Formula, Symmetry, Case, Method, Result
BTaO4, Pbcn, "B and Ta on each other's sites, charge: 0", ML-DFT (r2SCAN), energy cost of swapping two nearby atoms 4.3 eV
Th3P4, I-43d, at 300 K, ML-DFT (r2SCAN), isotopically pure κ_ph 5 W m⁻¹ K⁻¹
KAuO2(010) [Pmmm]/SnO(001) [P4/nmm] interface, -, -, ML-r2SCAN+rVV10 with HSE06 band edges, hole barrier from KAuO2 into SnO -0.6 eV
Mo2PdSn, Fm-3m, -, ML-r2SCAN+rVV10, estimated energy band gap 0.0 eV